Estimated by a model fitted to DFT

{"compound": "B1 HoAs(100)/cubic SrTiO3(110) interface", "method": "ML-predicted r²SCAN+rVV10", "remark": "this method failed a lab check: work of separation", "work of separation per unit area [J/m2]": 1}
{"compound": "hexagonal LiPd(10-10)/tetragonal CdSnP2(110) interface", "method": "ML-predicted r²SCAN+rVV10", "remark": "this method failed a lab check: work of separation", "work of separation per unit area [J/m2]": 2.2}
{"compound": "orthorhombic Mo2C(101)/trigonal Co2AlSi2(0001) interface", "method": "ML-predicted r²SCAN+rVV10", "work of separation per unit area [J/m2]": 3.9}
{"compound": "P213 FeSi(100) on P42/ncm AuBr(001)", "method": "ML-predicted r²SCAN+rVV10", "work of separation per unit area [J/m2]": 0.9}